These calculated values have been blurred a little, so none is exact

approximate r2SCAN predicts that Pd<sub>i</sub> migration in tetragonal tin(II) oxide (net charge 0) has a migration barrier (within the (0 0 1) plane) of 0.55 eV.